Compound; Symmetry; Functional; Longitudinal sound velocity v_L [km/s]
Ta4LiO2; Cmcm; ML-r2SCAN meta-GGA; 5.0
Zr4PdPt3; Pm; ML-r2SCAN meta-GGA; 4.5
CoAl2S4; P-42m; ML-r2SCAN+rVV10; 5.9
LaCu2AlSn; P4/nmm; ML-r2SCAN meta-GGA; 4.7
Cs2Pb(OH)6; R-3; ML-r2SCAN meta-GGA; 3.0
Y4CoNi3; Pmm2; ML-r2SCAN meta-GGA; 4.2
Sr2RuIrGa; Imm2; ML-r2SCAN meta-GGA; 3.9
Y2Pd6B; Fm-3m; ML-r2SCAN meta-GGA; 4.4
TiTaTe4; C2/m; ML-r2SCAN+rVV10; 2.9
PbCu2SiSe4; P3221; ML-r2SCAN meta-GGA; 3.7
Al4Si3O12; P-1; ML-r2SCAN meta-GGA; 9.6
PdGeSb; P21/c; ML-r2SCAN meta-GGA; 4.5
TiZn2; P63/mmc; ML-r2SCAN meta-GGA; 5.8
Se2Nb3Sc; Cmmm; ML-r2SCAN meta-GGA; 4.9
LaNiCu; P21/m; ML-r2SCAN+rVV10; 3.6
Ti3Cr6Si5; R3m; ML-r2SCAN meta-GGA; 7.5
Sc3Pd4Sb4; Pm; ML-r2SCAN meta-GGA; 4.4
Ba2InRuO6; Pmma; ML-r2SCAN meta-GGA; 6.1
Ba2CoSiB9Pd9; R3m; ML-r2SCAN meta-GGA; 5.2
TlSn5Br12; C2/m; ML-r2SCAN+rVV10; 2.2
Th2Mg2GaAgIr2; Cmc21; ML-r2SCAN meta-GGA; 3.8
Y2TiIn2Sn; Cmcm; ML-r2SCAN meta-GGA; 4.5
VNbGaC; P-6m2; ML-r2SCAN meta-GGA; 6.9
SrAgIn6; P4/mmm; ML-r2SCAN meta-GGA; 3.1